Estimated by a model fitted to DFT

{"formula": "A-type La2O3", "case": "Ga_O substitution next to substitutional Si on the La sublattice", "xc": "ML-predicted HSE06", "binding energy when E_F lies at mid-gap [eV]": 1.56}
{"formula": "wurtzite AlN", "case": "N_i defect directly beside Ca on the Al sublattice", "xc": "surrogate HSE06", "pair binding energy for a Fermi level at the valence band's top [eV]": 1.21}
{"formula": "silicon", "case": "Pd on Si's site next to Sb on Si's site", "xc": "ML-estimated HSE06", "binding energy (positive if they attract) (Pd_Si(-1) + Sb_Si(+1) → Pd_Si–Sb_Si(0)) [eV]": 0.56}
{"formula": "4H-SiC", "case": "one Li atom in an interstitial position with a single F interstitial as its nearest neighbour", "xc": "estimated HSE06", "binding energy (positive if they attract) (between neutral defects) [eV]": 4.23}
{"formula": "polar orthorhombic HfO2", "sg": "Pca21", "case": "scandium on the hafnium site next to tungsten substituting for hafnium", "xc": "surrogate HSE06", "binding energy (attraction positive) for Sc_Hf(-1) + W_Hf(-3) → Sc_Hf–W_Hf(-4) [eV]": -0.29}
{"formula": "HfZrO4", "sg": "Pc", "case": "Cu occupying one Zr site directly beside a single Ge atom replacing Zr, an ordered alloy", "xc": "estimated HSE06", "binding energy, neutral complex from neutral partners [eV]": 0.62}
{"formula": "cubic GaAs", "case": "one Ni atom in an interstitial position in the first coordination shell of Ca substituting for Ga", "xc": "ML-predicted HSE06", "neutral complex dissociation energy [eV]": 0.77}
{"formula": "quartz (SiO2)", "sg": "P3221", "case": "C_Si-Sc_Si pair", "xc": "ML-predicted HSE06", "fixed-charge binding energy (q = 0) [eV]": 1.47}